Calculated results with some random noise added

Compound & Symmetry & Case & Functional & Remark & Result \\
\hline
alpha-Al2O3 & R-3c & substitutional Ge on the Al site in the first coordination shell of C at a site normally held by Al & approximate HSE06 & - & binding energy of the complex formed via C_Al(+1) + Ge_Al(+1) → C_Al–Ge_Al(+2) 0.22 eV \\
β-Ga2O3 & C2/m & Be substituting for Ga as a nearest neighbour of S at a site normally held by O & approximate HSE06 & S_O(+4) may not be converged; the host may rearrange around S_O(+4) & pair binding energy (Be_Ga(-1) + S_O(+4) → Be_Ga–S_O(+3)) 2.87 eV \\
polar orthorhombic HfO2 & - & C on O's site next to interstitial H & approximate HSE06 & - & association energy for C_O(-2) + H_i(-1) → C_O–H_i(-3) 0.34 eV \\
HfZrO4 & Pc & V_O vacancy beside an Y_Hf substitution, an ordered alloy & approximate HSE06 & - & complex binding energy, Y_Hf(-1) + v_O(+2) → Y_Hf–v_O(+1) 0.79 eV \\